A fitted model's guesses for real and hypothetical materials

Task: estimate the ML-r2SCAN+rVV10 result for ML SnSe2 on a Ta2Se electrode.
Answer: unrelaxed work of adhesion 0.5 J m⁻²

Task: estimate the ML-r2SCAN+rVV10 result for ML BiOI on a TaSe2 electrode.
Answer: unrelaxed work of adhesion 0.2 J m⁻²

Q: What does ML-r2SCAN+rVV10 give for ML ZrSe2 on a W (100) electrode?
A: The unrelaxed work of adhesion is 2.4 J m⁻².

Task: estimate the ML-r2SCAN+rVV10 result for ML SnS2 on a ZrSiTe electrode.
Answer: unrelaxed work of adhesion 0.2 J m⁻²

Task: estimate the ML-r2SCAN+rVV10 result for ML ZrNCl on a Tl (10-10) electrode.
Answer: unrelaxed work of adhesion 0.3 J m⁻²

Q: What does ML-r2SCAN+rVV10 give for ML WSSe (S side down) on a graphite electrode?
A: The unrelaxed work of adhesion is 0.3 J m⁻².

Q: What does ML-r2SCAN+rVV10 give for ML GaSe on a Ta (111) electrode?
A: The unrelaxed work of adhesion is 5.3 J m⁻².

Task: estimate the ML-r2SCAN+rVV10 result for ML MoSi2N4 on a HfN (100) electrode.
Answer: unrelaxed work of adhesion 0.8 J m⁻²

Task: estimate the ML-r2SCAN+rVV10 result for ML Bi2Te3 on a ZrN (100) electrode.
Answer: unrelaxed work of adhesion 1.1 J m⁻²

Q: What does ML-r2SCAN+rVV10 give for ML WSSe (Se side down) on a TiTe2 electrode?
A: The unrelaxed work of adhesion is 0.3 J m⁻².

Task: estimate the ML-r2SCAN+rVV10 result for ML MoS2 on an In (101) electrode.
Answer: unrelaxed work of adhesion 0.5 J m⁻²

Q: What does ML-r2SCAN+rVV10 give for ML PtS2 on a Cd (10-10) electrode?
A: The unrelaxed work of adhesion is 0.5 J m⁻².

Task: estimate the ML-r2SCAN+rVV10 result for ML GeS on a HfTe2 electrode.
Answer: unrelaxed work of adhesion 0.3 J m⁻²

Q: What does ML-r2SCAN+rVV10 give for ML MoTe2 on a Sn (100) electrode?
A: The unrelaxed work of adhesion is 0.4 J m⁻².

Q: What does ML-r2SCAN+rVV10 give for ML GeSe on a RuAl (110) electrode?
A: The unrelaxed work of adhesion is 3.1 J m⁻².

Q: What does ML-r2SCAN+rVV10 give for ML GeSe on a Ni (100) electrode?
A: The unrelaxed work of adhesion is 3.5 J m⁻².

Q: What does ML-r2SCAN+rVV10 give for monolayer PdSe2 on Ti2CCl2?
A: The unrelaxed work of adhesion is 0.2 J m⁻².

Task: estimate the ML-r2SCAN+rVV10 result for ML TiS3 on a WSi2 (110) electrode.
Answer: unrelaxed work of adhesion 1.9 J m⁻²

Task: estimate the ML-r2SCAN+rVV10 result for monolayer ZrS3 on Mo(110).
Answer: unrelaxed work of adhesion 5.0 J m⁻²

Q: What does ML-r2SCAN+rVV10 give for ML BiOBr on a Cd (0001) electrode?
A: The unrelaxed work of adhesion is 0.3 J m⁻².

Task: estimate the ML-r2SCAN+rVV10 result for ML SnS on a Ru (0001) electrode.
Answer: unrelaxed work of adhesion 2.3 J m⁻²

Q: What does ML-r2SCAN+rVV10 give for ML Bi2Te3 on a NiAl (110) electrode?
A: The unrelaxed work of adhesion is 1.0 J m⁻².

Q: What does ML-r2SCAN+rVV10 give for monolayer BiOBr on MoSi2(110)?
A: The unrelaxed work of adhesion is 0.5 J m⁻².

Q: What does ML-r2SCAN+rVV10 give for ML GaSe on a Sb (0001) electrode?
A: The unrelaxed work of adhesion is 0.2 J m⁻².